Machine-learning estimates, not calculations

Crystal  Theory  Remark  W_sep [J/m2]
face-centered cubic Pt (110) on top of cubic K₂PdCl₆ (111)  ML-r2SCAN+rVV10  this method failed a lab check: work of separation  1.32
tetragonal Hf₃Ge (110) on top of CaF2-type NiSi₂ (110)  ML-r2SCAN+rVV10  -  3.81
Fm-3m Ca(111) on P4/mmm PdHg(111)  ML-r2SCAN+rVV10  -  2.56
Fm-3m LuN(100) on Cmcm InI(010)  ML-r2SCAN+rVV10  -  0.6
Im-3m K(100) on P-421c Pd4S(001)  ML-r2SCAN+rVV10  -  1.67
Hf(0001) on Ga2O3(100) (β-gallia structure)  ML-r2SCAN+rVV10  this method failed a lab check: a work of adhesion's change between two substrates  2.16
P63/mmc Zr(10-10) on Pm-3n Nb3Pt(110)  ML-r2SCAN+rVV10  -  4.34
NiAl (110)–Ca-terminated orthorhombic perovskite-type CaSnO₃ (010) interface  ML-r2SCAN+rVV10  this method failed a lab check: a work of adhesion's change between two substrates  1.1
Sb (0001)–VSi-terminated A15-type V₃Si (001) interface  ML-r2SCAN+rVV10  this method has passed no lab check, and failed one on pairs that react  2.19
orthorhombic IrGe (011) on top of orthorhombic Ag₂BaSnS₄ (010)  ML-r2SCAN+rVV10  this method failed a lab check: work of separation  0.86
Im-3m Nb(110) on Pm-3m PbTiO3(110)  ML-r2SCAN+rVV10  this method failed a lab check: work of separation  3.03
cubic PdCu₃ (100) on top of spinel ZnCr₂O₄ (100)  ML-r2SCAN+rVV10  this method failed a lab check: work of separation  2.09
CuZn (110)–andalusite-type Al₂SiO₅ (001) interface  ML-r2SCAN+rVV10  this method failed a lab check: a work of adhesion's change between two substrates  0.76
orthorhombic Ag₃Sn (001) on top of rhombohedral Bi₃Se₄ (0001)  ML-r2SCAN+rVV10  -  0.51
NaCl-type TbAs (100) on top of B2 SmRh (110)  ML-r2SCAN+rVV10  -  1.74
Zr (0001)–GeO₂ (100) (rutile type) interface  ML-r2SCAN+rVV10  this method failed a lab check: a work of adhesion's change between two substrates  5.59